{"formula": "LaAl₃Si", "sg": "I4mm, #107", "xc": "ML-r2SCAN", "remark": "probably metallic, and in good metals electrons carry most of the heat", "minimum phonon thermal conductivity [W/m·K]": 0.827}
{"formula": "Ba₂TbNbO₆", "sg": "I4/m, #87", "xc": "ML-r2SCAN", "remark": "4f levels left out", "linear pressure coefficient of E_g [meV/GPa]": 19}
{"formula": "Nb₆AlIn", "sg": "Cmmm, #65", "xc": "ML-r2SCAN", "ρ × λ (worst axis) [×10⁻¹⁶ Ω m²]": 18.8}
{"formula": "SrAu₅Cd", "sg": "I-4m2, #119", "xc": "ML-r2SCAN", "min. plasma freq. [eV]": 4.48}
{"formula": "Mg₆CoTe₂", "sg": "C2/m, #12", "xc": "ML-r2SCAN", "Debye temperature T_D [K]": 269}
{"formula": "NdPtTl", "sg": "P-62m, #189", "xc": "ML-r2SCAN", "min. plasma freq. [eV]": 2.81}
{"formula": "Fr2Cu2TiTe4", "sg": "C222", "xc": "ML-r²SCAN shifted to the HSE06 gap", "direct contribution to the absorption coefficient at 589 nm [per μm]": 0.7}
{"formula": "NaLu(SO4)2", "sg": "P-1", "case": "at 300 K", "xc": "ML-r2SCAN", "percent 4-phonon contribution to τ⁻¹ of heat-carrying phonons": 20.4}